Machine-learning estimates, not calculations

formula; method; remark; work of separation [J/m²]
Ce(111) on ZrO2(210) (polar orthorhombic hafnia structure); ML-predicted r²SCAN+rVV10; this method failed a lab check: a work of adhesion's change between two substrates; 1.82
rhombohedral diyttrium carbide (0001) on top of trigonal silicon ditelluride (0001); ML-predicted r²SCAN+rVV10; -; 3.03
hexagonal niobium digermanide (10-11) on top of rhombohedral gallium oxide (01-12); ML-predicted r²SCAN+rVV10; this method failed a lab check: work of separation; 1.47
tetragonal Hf₃Ge₂(100) on top of cubic HfRu(110); ML-predicted r²SCAN+rVV10; -; 3.44